{"formula": "rhombohedral Y6SrSi2S14", "sg": "R3m", "xc": "ML-r²SCAN", "remark": "without LO-TO splitting", "ω_max(Γ) [cm⁻¹]": 536}
{"formula": "MgAlAgAs2Rh", "sg": "C2", "xc": "ML-r²SCAN", "remark": "without LO-TO splitting", "ω_max(Γ) [cm⁻¹]": 346}
{"formula": "monoclinic Ag2PdF4", "sg": "P21/c", "xc": "ML-r²SCAN", "remark": "without LO-TO splitting", "ω_max(Γ) [cm⁻¹]": 500}
{"formula": "Mn6Si5", "sg": "Ibam", "xc": "ML-r²SCAN", "remark": "without LO-TO splitting", "ω_max(Γ) [cm⁻¹]": 464}
{"formula": "BaSr3Cu2H4O4", "sg": "P-4", "xc": "ML-PBEsol+U", "remark": "without LO-TO splitting", "ω_max(Γ) [cm⁻¹]": 1448}
{"formula": "cubic BaPa2N4", "sg": "Fd-3m", "xc": "ML-r²SCAN", "remark": "without LO-TO splitting", "ω_max(Γ) [cm⁻¹]": 669}
{"formula": "trigonal In2HfO5", "sg": "P-3m1", "xc": "ML-r²SCAN", "remark": "without LO-TO splitting", "ω_max(Γ) [cm⁻¹]": 740}
{"formula": "rhombohedral CuScO2 (copper scandium oxide)", "sg": "R-3m", "xc": "ML-r2SCANh", "remark": "without LO-TO splitting", "ω_max(Γ) [cm⁻¹]": 715}
{"formula": "triclinic CuSrP2O7", "sg": "P-1", "xc": "ML-r²SCAN", "remark": "without LO-TO splitting", "ω_max(Γ) [cm⁻¹]": 1191}
{"formula": "cubic V3Ni5O3F12", "sg": "Pn-3m", "xc": "ML-r2SCAN+U", "remark": "without LO-TO splitting", "ω_max(Γ) [cm⁻¹]": 704}
{"formula": "orthorhombic LaSnPSe4", "sg": "Pnma", "xc": "ML-r²SCAN", "remark": "without LO-TO splitting", "ω_max(Γ) [cm⁻¹]": 345}
{"formula": "tetragonal Fr2PoBr6", "sg": "P-4m2", "xc": "ML-r2SCAN+rVV10", "remark": "without LO-TO splitting", "ω_max(Γ) [cm⁻¹]": 176}
{"formula": "SrMgSn2O6", "sg": "C2/m", "xc": "ML-r²SCAN", "remark": "without LO-TO splitting", "ω_max(Γ) [cm⁻¹]": 646}
{"formula": "tetragonal ordered HfCoSb0.5As0.5", "sg": "I-42d", "xc": "ML-r2SCANh", "remark": "without LO-TO splitting", "ω_max(Γ) [cm⁻¹]": 273}
{"formula": "tetragonal Sr5OSe4", "sg": "I4", "xc": "ML-r2SCAN+rVV10", "remark": "without LO-TO splitting", "ω_max(Γ) [cm⁻¹]": 276}
{"formula": "trigonal RbTlCeCl6", "sg": "P-31c", "xc": "ML-r2SCAN+rVV10", "remark": "without LO-TO splitting", "ω_max(Γ) [cm⁻¹]": 284}
{"formula": "ScMnZnInO6", "sg": "P42/m", "xc": "ML-r2SCAN+U", "remark": "without LO-TO splitting", "ω_max(Γ) [cm⁻¹]": 714}
{"formula": "monoclinic BaCu2F6", "sg": "C2/m", "xc": "ML-PBEsol+U", "remark": "without LO-TO splitting", "ω_max(Γ) [cm⁻¹]": 490}
{"formula": "orthorhombic Cs2KAlSb2", "sg": "Ibam", "xc": "ML-r2SCAN+rVV10", "remark": "without LO-TO splitting", "ω_max(Γ) [cm⁻¹]": 271}
{"formula": "Mn3SiGe5Ru3", "sg": "C2/m", "xc": "ML-r²SCAN", "remark": "without LO-TO splitting", "ω_max(Γ) [cm⁻¹]": 366}
{"formula": "tetragonal Ca3Sc2Zr2MnO12", "sg": "I41/acd", "xc": "ML-r2SCAN+U", "remark": "without LO-TO splitting", "ω_max(Γ) [cm⁻¹]": 781}
{"formula": "GaAl4As5", "sg": "R3m", "xc": "ML-r2SCAN+rVV10", "remark": "without LO-TO splitting", "ω_max(Γ) [cm⁻¹]": 393}
{"formula": "TlMnCrF6", "sg": "P321", "xc": "ML-r2SCAN+U", "remark": "without LO-TO splitting", "ω_max(Γ) [cm⁻¹]": 563}
{"formula": "monoclinic CaTa4O11", "sg": "C2", "xc": "ML-r²SCAN", "remark": "without LO-TO splitting", "ω_max(Γ) [cm⁻¹]": 925}
{"formula": "monoclinic Sr2In2O5", "sg": "C2/m", "xc": "ML-r²SCAN", "remark": "without LO-TO splitting", "ω_max(Γ) [cm⁻¹]": 578}
{"formula": "orthorhombic Zn4HgSb3Te2O9", "sg": "Pna21", "xc": "ML-r²SCAN", "remark": "without LO-TO splitting", "ω_max(Γ) [cm⁻¹]": 709}
{"formula": "MgZrGe3O9", "sg": "P-6c2", "xc": "ML-r²SCAN", "remark": "without LO-TO splitting", "ω_max(Γ) [cm⁻¹]": 935}
{"formula": "Zr5Ge4", "sg": "Cmce", "xc": "ML-r²SCAN", "remark": "without LO-TO splitting", "ω_max(Γ) [cm⁻¹]": 273}
{"formula": "orthorhombic La2Te3 (lanthanum sesquitelluride)", "sg": "Pnma", "xc": "ML-r2SCAN+rVV10", "remark": "without LO-TO splitting", "ω_max(Γ) [cm⁻¹]": 164}
{"formula": "monoclinic CdPd(PO4)2", "sg": "C2/c", "xc": "ML-r²SCAN", "remark": "without LO-TO splitting", "ω_max(Γ) [cm⁻¹]": 1160}
{"formula": "rhombohedral CaCe2Te4", "sg": "R-3m", "xc": "ML-r2SCAN+rVV10", "remark": "without LO-TO splitting", "ω_max(Γ) [cm⁻¹]": 178}
{"formula": "PdSn2", "sg": "C2/c", "xc": "ML-r²SCAN", "remark": "without LO-TO splitting", "ω_max(Γ) [cm⁻¹]": 163}